Machine-learning estimates, not calculations

With ML-predicted r²SCAN+rVV10, we obtain for Ga(010) bonded to MoO2(010) (tugarinovite structure) (remark: this method has passed no lab check, and failed one on pairs that react) a work of separation of 1.4 J/m².
With ML-predicted r²SCAN+rVV10, we obtain for fcc Ag(110) deposited on orthorhombic Pd3B(001) a work of separation of 2.2 J/m².